{"compound": "OsInV4", "space_group": "P3m1", "method": "ML-r2SCAN meta-GGA", "shear modulus [GPa]": 86}
{"compound": "HfInScS5", "space_group": "C2/m", "system": "evaluated at temperature T = 300 K", "method": "ML-r²SCAN+rVV10", "isotopically pure lattice thermal conductivity [W/(m K)]": 4}